Approximate values: calculated results with some random noise added.

As for a Σ5(310) boundary in molybdenum with C in interstice 1, O in interstice 2 and another C replacing the tightly packed host atom, the E<sub>seg</sub> per defect with approximate r²SCAN comes out at -2.0 eV.
At the approximate r2SCAN (Ansatz, on a learned potential's structure, coarse mesh) level, the E<sub>seg</sub> per defect for the Mo Σ13(510) GB with substitutional C at the small-volume site is about -1.04 eV.
For a Σ3(111) twin boundary in Ir with O occupying interstitial position 2, the approximate r²SCAN E<sub>seg</sub> per defect is -1.63 eV.
Our approximate r²SCAN estimate of the E<sub>seg</sub> per defect for a 2-fold supercell of the second variant of the Σ11(332) rhodium grain boundary with sulfur in interstitial position 1 is about -2.8 eV.
Within the approximate r²SCAN approximation, the E<sub>seg</sub> per defect for the 2-fold supercell of a Σ3(112) molybdenum grain boundary containing a monovacancy at the most compressed site takes the value about -0.4 eV.
For a Σ7(123) grain boundary in Mo with S in hole 2, we find the approximate r2SCAN (Ansatz, on a learned potential's structure, mesh ang: 32) E<sub>seg</sub> per defect to be -2.8 eV.
In approximate r²SCAN, the E<sub>seg</sub> per defect associated with a Σ11(113) grain boundary in iridium with silicon occupying interstitial position 1 is -0.51 eV.
With the approximate LDA (VASP, on a learned potential's structure) functional, the E<sub>seg</sub> per defect for a Σ11(113) CSL boundary in Cu with C occupying interstice 1 in a 2-fold enlarged cell works out to -0.24 eV.
The E<sub>seg</sub> per defect obtained with approximate r²SCAN for a (20-23) grain boundary in Ru with S in hole 1 and C in hole 3 and S for its roomy atom and its tight atom taken out is about -1.7 eV.
For the W Σ9(114) grain boundary (structure 2) with substitutional Si at the loose site, the E<sub>seg</sub> per defect at the approximate r2SCAN (VASP, on a learned potential's structure, coarse mesh) level of theory is -0.6 eV.
The predicted E<sub>seg</sub> per defect for a Σ5(210) grain boundary in Ir with B in hole 1 and Cl for its roomy atom, using approximate r²SCAN, is -1.52 eV.
Based on approximate HSE06 (Ansatz, on a learned potential's structure, coarse mesh), the E<sub>seg</sub> per defect for the Cl-doped Ir Σ7(123) grain boundary (small-volume substitutional site) is estimated at -2.03 eV.
With approximate r2SCAN (Ansatz, on a learned potential's structure, coarse mesh), the E<sub>seg</sub> per defect for a (21-30) grain boundary in ruthenium with carbon replacing the host atom at the more open site is 1.2 eV.
For the E<sub>seg</sub> per defect for the ruthenium (10-15) grain boundary co-doped with oxygen (interstitial site 2), carbon (loose substitutional site) and sulfur (tight substitutional site), the approximate r²SCAN value is -1.5 eV.
